A fitted model's guesses for materials that may not exist

At the ML-HSE06 + SOC level, the AlP0.125As0.875/Zn0.875Cd0.125S0.25Se0.75 interface on a (001) In0.1875Al0.8125P substrate (remark: this method failed a lab check) shows a VBO (AlAs0.875P0.125 − Zn0.875Cd0.125S0.25Se0.75) of 0.50 eV.

At the ML-HSE06 hybrid DFT level, an Ag-site vacancy in AgSbTeSe (space group #9) (remark: further charges may be stable) shows an acceptor level (-/0) above Ev of 0.02 eV.